Estimated by a model fitted to DFT

| Crystal | Theory | Remark | Result |
|---|---|---|---|
| I-4 BAsO4(100) on Im-3 IrSb3(110) | ML-predicted r2SCAN+rVV10 | - | interface separation energy 0.62 J m-2 |
| interface between CuPd(110) and Mo₂C(101) (ζ-Fe2N structure) | ML-predicted r2SCAN+rVV10 | this method has passed no lab check, and failed one on pairs that react | work of interfacial separation per unit area 3.54 J m-2 |
| interface between Ta(110) and LaInO₃(010) (orthorhombic perovskite structure) | ML-predicted r2SCAN+rVV10 | this method failed a lab check: a work of adhesion's change between two substrates | work of interfacial separation per unit area 3.58 J m-2 |
| film of RbCl(100) [Fm-3m] on In₂Ge₂O₇(010) [C2/m] | ML-predicted r2SCAN+rVV10 | - | interface separation energy 0.73 J m-2 |
| film of Cr(110) [Im-3m] on Pt(100) [Fm-3m] | ML-predicted r2SCAN+rVV10 | - | interface separation energy 5.77 J m-2 |
| Fm-3m BaO(100) on I-42d AgAlSe2(101) | ML-predicted r2SCAN+rVV10 | - | interface separation energy 0.61 J m-2 |
| film of Hf(0001) [P6₃/mmc] on Bi₂MgO₆(101) [P4₂/mnm] | ML-predicted r2SCAN+rVV10 | this method failed a lab check: work of separation | interface separation energy 8.84 J m-2 |
| film of Cu₃Sn(001) [Pmmn] on TbHg(110) [Pm-3m] | ML-predicted r2SCAN+rVV10 | - | interface separation energy 2.03 J m-2 |
| film of Ni₂Si(100) [Pnma] on CaAg(111) [Cmcm] | ML-predicted r2SCAN+rVV10 | - | interface separation energy 2.5 J m-2 |
| interface between Al(111) and MoSi-terminated Mo₃Si(001) (A15 structure) | ML-predicted r2SCAN+rVV10 | this method has passed no lab check, and failed one on pairs that react | work of interfacial separation per unit area 3.16 J m-2 |
| Pm-3m ScPd3(111) on Fm-3m Cu(100) | ML-predicted r2SCAN+rVV10 | - | interface separation energy 3.32 J m-2 |
| film of Nb₃Te(110) [Pm-3n] on Gd₃NbO₇(100) [Cmcm] | ML-predicted r2SCAN+rVV10 | this method failed a lab check: work of separation | interface separation energy 2.65 J m-2 |
| film of ThSe₂(001) [Pnma] on Sr₃As₄(010) [Fdd2] | ML-predicted r2SCAN+rVV10 | - | interface separation energy 1 J m-2 |
| Cmcm NiB(010) on Im-3m Fe(111) | ML-predicted r2SCAN+rVV10 | - | interface separation energy 4.1 J m-2 |
| film of Ba₃SiO₅(001) [I4/mcm] on HfZrO₄(001) [P2₁] [ferroelectric hafnia (100)] | ML-predicted r2SCAN+rVV10 | - | interface separation energy 1.39 J m-2 |
| film of CoSi₂(110) [Fm-3m] on LiBr(100) [Fm-3m] | ML-predicted r2SCAN+rVV10 | this method failed a lab check: work of separation | interface separation energy 0.33 J m-2 |
| P63/mmc TaS2(0001) on Fm-3m NaI(110) | ML-predicted r2SCAN+rVV10 | this method failed a lab check: work of separation | interface separation energy 0.26 J m-2 |
| film of Y₅Si₃(10-10) [P6₃/mcm] on Ni₃P(110) [I-4] | ML-predicted r2SCAN+rVV10 | - | interface separation energy 3.06 J m-2 |
| film of LiO(0001) [P6₃/mmc] on CaMg₂N₂(0001) [P-3m1] | ML-predicted r2SCAN+rVV10 | - | interface separation energy 1.15 J m-2 |
| film of YNi₂(100) [Fd-3m] on Co₂FeSi(111) [Fm-3m] | ML-predicted r2SCAN+rVV10 | - | interface separation energy 4.22 J m-2 |
| film of Li(111) [Im-3m] on TiS₃(001) [P2₁/m] | ML-predicted r2SCAN+rVV10 | this method failed a lab check: work of separation | interface separation energy 1.9 J m-2 |
| film of Al(111) [Fm-3m] on MoSi₂(001) [I4/mmm] | ML-predicted r2SCAN+rVV10 | - | interface separation energy 2.24 J m-2 |
| Ima2 Sr2In2O5(100) on Cmcm Sr3Sn2O7(100) | ML-predicted r2SCAN+rVV10 | - | interface separation energy 1.24 J m-2 |
| Pa-3 ZnSe2(100) on P42/mnm MgF2(110) | ML-predicted r2SCAN+rVV10 | - | interface separation energy 0.39 J m-2 |
| film of HfIr₃(100) [Pm-3m] on SrSn(111) [Cmcm] | ML-predicted r2SCAN+rVV10 | - | interface separation energy 3.39 J m-2 |
| film of Ta₅Si₃(110) [I4/mcm] on ZrPtGe(001) [Pnma] | ML-predicted r2SCAN+rVV10 | - | interface separation energy 4.42 J m-2 |
| interface between Ca(001) and TaC(001) (rock salt structure) | ML-predicted r2SCAN+rVV10 | this method has passed no lab check, and failed one on pairs that react | work of interfacial separation per unit area 1.52 J m-2 |
| Fd-3m Ti2C(111) on Pm-3m TiTc(100) | ML-predicted r2SCAN+rVV10 | - | interface separation energy 5.2 J m-2 |
| Fm-3m NdSb(100) on Fm-3m ScN(100) | ML-predicted r2SCAN+rVV10 | this method failed a lab check: work of separation | interface separation energy 0.87 J m-2 |
| interface between Zr(0001) and In₂O₃(110) (bixbyite structure) | ML-predicted r2SCAN+rVV10 | this method failed a lab check: a work of adhesion's change between two substrates | work of interfacial separation per unit area 3.98 J m-2 |
| Fm-3m Mg2Si(111) on Pm-3m KTaO3(110) | ML-predicted r2SCAN+rVV10 | - | interface separation energy 1.24 J m-2 |
| Fm-3m SnF3(100) on Pm-3m BaZrO3(100) | ML-predicted r2SCAN+rVV10 | - | interface separation energy 1.28 J m-2 |